Properties predicted by machine learning for known or invented materials (not first-principles results):

PbBi30TcO40S8 [P1]
functional: ML-r2SCAN+rVV10
estimated band gap: 1.04 eV

orthorhombic Ag2AuTaS4 [No. 31]
functional: ML-r2SCAN+rVV10
estimated band gap: 1.45 eV

Y2Zr7P10 [C2/m]
functional: ML-DFT-r2SCAN
estimated band gap: 0.00 eV

orthorhombic CuPd4Ir3 [No. 59]
functional: ML-DFT-r2SCAN
estimated band gap: 0.00 eV

cubic LiCd3 [No. 221]
functional: ML-DFT-r2SCAN
estimated band gap: 0.00 eV

Cs3Ac2BiS6 [C2/m]
functional: ML-r2SCAN+rVV10
estimated band gap: 3.09 eV

CaLa2Fe2NiO8 [Cmm2]
functional: ML-r2SCAN+U
estimated band gap: 2.22 eV

orthorhombic LaCuMg2S4 [No. 63]
functional: ML-DFT-r2SCAN
estimated band gap: 1.40 eV

orthorhombic Y4AuMn3 [No. 65]
functional: ML-r2SCAN+rVV10
estimated band gap: 0.00 eV

orthorhombic Co2PdIr2 [No. 63]
functional: ML-DFT-r2SCAN
estimated band gap: 0.00 eV

tetragonal Cu5InSi [No. 123]
functional: ML-DFT-r2SCAN
estimated band gap: 0.00 eV

triclinic Ca13Mn2 [No. 2]
functional: ML-DFT-r2SCAN
estimated band gap: 0.00 eV